Learned estimates of DFT results for possibly hypothetical materials:

Pd3C2 (P-1, No. 2); ML-r2SCAN; modulus of rigidity (G) 46.1 GPa
Mg3ZnNiHAu (C2/m, No. 12); ML-r2SCAN; modulus of rigidity (G) 35.3 GPa
MgFe4P2O12 (Cm, No. 8); ML-r²SCAN+U; modulus of rigidity (G) 58 GPa
MgCd5As2Cl6 (P-3m1, No. 164); ML-r²SCAN+rVV10; modulus of rigidity (G) 12.6 GPa
Y4Pt2Zn (R-3m, No. 166); ML-r2SCAN; modulus of rigidity (G) 27.7 GPa
Dy2AuSi3 (P63/mmc, No. 194); ML-r2SCAN; modulus of rigidity (G) 69 GPa
HgPdP2O7 (C2/c, No. 15); ML-r2SCAN; modulus of rigidity (G) 20.2 GPa
HgMg4Te5 (I-4m2, No. 119); ML-r²SCAN+rVV10; modulus of rigidity (G) 13.5 GPa